# ML estimates for materials that may not exist (not calculations)

crystal  symmetry  functional  electron effective mass along [001] [m_e]
PbBe₂F₈  I4̄2m  ML-r2SCAN  1.09
ordered Sr₀.₈₇₅Ca₀.₁₂₅TiO₃  P1̄  ML-r2SCAN  0.65